Estimated by a model fitted to DFT

monoclinic HfO2, Na interstitial beside substitutional C on the O sublattice / ML-HSE06 (remark: shallow levels aren't counted) / transition level above valence band (+5/+2): 2.62 eV
4H-SiC (P63mc), B_Si substitutional defect immediately neighbouring Pd substituting for Si / estimated HSE06 (remark: shallow levels aren't counted) / transition level above valence band (-2/-3): 2.85 eV